Values estimated by a neural network for real and hypothetical materials (not first-principles results).

cubic ScPtCu4 in F-43m by ML-r2SCAN, quasi-harmonic to first order -> average linear CTE at 300 K (r2SCAN) 12.8 ppm/°C
tetragonal TiAg2Ru3 in P4/mmm, (1 0 2) facet by ML-RPBE -> ΔE_H (RPBE) -0.59 eV
Cd2ZnGaGe2As5S in P1 by ML-r2SCAN -> high-frequency dielectric constant ε∞ (r2SCAN) 11.5
Rh3SiAu2 in Cmcm, (010) surface by ML-r2SCAN -> ΔE_H2O* (r2SCAN) -0.29 eV
orthorhombic LaScMg10 in Pmmm by ML-r2SCAN -> estimated VBM–CBM gap 0.00 eV
AlInN2(010) [wurtzite (10-10)] on a cubic C(111) substrate by ML-r2SCAN+rVV10 (remark: this method failed a lab check) -> work of separation 3.71 J m-2
monoclinic Ba2In2As2Ga in C2/m by ML-r2SCAN+rVV10 -> plasma frequency 2.78 eV
tetragonal Ag16HgBe7Ge8S32 in I-4 by ML-r2SCANh -> estimated VBM–CBM gap 2.44 eV
Nd2InO3N in I4mm, at 300 K by ML-r2SCAN -> κ_lat without phonon-isotope scattering 5.8 W/mK
tetragonal Cs3ZnH5 in I4/mcm, Sr_Cs center by ML-HSE06 (remark: further charges may be stable) -> ε(0/1-) − Ev 3.67 eV
tetragonal CrGeNbO6 in P42nm by ML-r2SCAN+U and HSE06 -> optical dielectric constant 4.97
NaNbO3/LaAl0.25In0.75O3 interface grown on SrTiO3(001) by an ML model of a dielectric-dependent hybrid+SOC (remark: this method failed a lab check) -> conduction band offset Ec(LaAl0.25In0.75O3) − Ec(NaNbO3) 2.33 eV